Machine-learning estimates, not calculations

Q: What does surrogate r2SCAN+rVV10 give for TbHg(100) (Pm3̄m)/carbon(110) (Fd3̄m) (remark: this method failed a lab check: work of separation)?
A: The separation work is 4.4 J m⁻².

Task: estimate the surrogate r2SCAN+rVV10 result for tungsten mononitride (0001) (P6̄m2)/aluminum fluoride (011̄2) (R3̄c) (remark: this method failed a lab check: work of separation).
Answer: separation work 0.6 J m⁻²

Q: What does surrogate r2SCAN+rVV10 give for CuMnAs(001) (P4/nmm)/barium orthovanadate (011̄2) (R3̄m) (remark: this method failed a lab check: work of separation)?
A: The separation work is 0.8 J m⁻².

Q: What does surrogate r2SCAN+rVV10 give for HoRh(110) (Pm3̄m)/Ba₃P₂O₈(0001) (R3̄m) (remark: this method failed a lab check: work of separation)?
A: The separation work is 0.9 J m⁻².

Task: estimate the surrogate r2SCAN+rVV10 result for Fm-3m Ir(111) on Fm-3m Rh(100).
Answer: separation work 5.2 J m⁻²

Q: What does surrogate r2SCAN+rVV10 give for 4H-structured silicon carbide (112̄0) covered by cadmium(0001) (remark: this method failed its lab check)?
A: The ideal work of separation (W_sep) is 1.4 J m⁻².

Q: What does surrogate r2SCAN+rVV10 give for Fm-3m Ag(111) on C2/m TaAs2(10-1)?
A: The separation work is 1.4 J m⁻².

Task: estimate the surrogate r2SCAN+rVV10 result for R-3m Bi2Te3(0001) on Fm-3m SrSe(100).
Answer: separation work 0.3 J m⁻²

Q: What does surrogate r2SCAN+rVV10 give for I4/mmm TiH2(101) on I4/mcm Fe2B(211)?
A: The separation work is 3.3 J m⁻².

Q: What does surrogate r2SCAN+rVV10 give for lanthanum oxide (011̄1) (P3̄m1)/CaGeN₂(110) (I4̄2d)?
A: The separation work is 1.4 J m⁻².

Q: What does surrogate r2SCAN+rVV10 give for Cmcm La3TaO7(001) on P-4m2 Si3Ge(112) [diamond structure (110)]?
A: The separation work is 1.8 J m⁻².

Task: estimate the surrogate r2SCAN+rVV10 result for molybdenum(110) (Im3̄m)/magnesium diboride (101̄0) (P6/mmm).
Answer: separation work 5.2 J m⁻²

Q: What does surrogate r2SCAN+rVV10 give for tin dioxide (101) covered by ruthenium aluminide (110) (remark: this method failed a lab check: a work of adhesion's change between two substrates)?
A: The ideal work of separation (W_sep) is 2.7 J m⁻².

Q: What does surrogate r2SCAN+rVV10 give for Cu₃Sn(001) (Pmmn)/VIr₃(100) (Pm3̄m)?
A: The separation work is 3.9 J m⁻².

Q: What does surrogate r2SCAN+rVV10 give for LaCd(111) (Pm3̄m)/MgAg(111) (Pm3̄m)?
A: The separation work is 2.1 J m⁻².

Q: What does surrogate r2SCAN+rVV10 give for HfRu(110) (Pm3̄m)/manganese antimonide (101̄0) (P6₃/mmc)?
A: The separation work is 2.6 J m⁻².

Task: estimate the surrogate r2SCAN+rVV10 result for Pnma MoGe2(001) on Fm-3m Li2Se(110) (remark: this method failed a lab check: work of separation).
Answer: separation work 0.9 J m⁻²

Q: What does surrogate r2SCAN+rVV10 give for I-4 Ni3P(101) on P63/mmc Zr2InN(0001)?
A: The separation work is 4.7 J m⁻².

Task: estimate the surrogate r2SCAN+rVV10 result for F-43m GaAs(110) on F-43m TiCoSb(100).
Answer: separation work 1.4 J m⁻²

Task: estimate the surrogate r2SCAN+rVV10 result for hafnium(0001) (P6₃/mmc)/NdMg₂(111) (Fd3̄m).
Answer: separation work 2.7 J m⁻²

Q: What does surrogate r2SCAN+rVV10 give for HoTl(110) (Pm3̄m)/RbNdO₂(0001) (R3̄m) (remark: this method failed a lab check: work of separation)?
A: The separation work is 0.4 J m⁻².

Q: What does surrogate r2SCAN+rVV10 give for Fe(110) on NbSi2(0001) (C40 structure) (remark: this method has passed no lab check, and failed one on pairs that react)?
A: The ideal work of separation (W_sep) is 4.5 J m⁻².

Task: estimate the surrogate r2SCAN+rVV10 result for Immm V3B4(112) on P6/mmm LaCu2(10-11).
Answer: separation work 3 J m⁻²

Task: estimate the surrogate r2SCAN+rVV10 result for Im-3m W(110) on Pmc21 AlInN2(010) [wurtzite (10-10)] (remark: this method failed a lab check: work of separation).
Answer: separation work 2.9 J m⁻²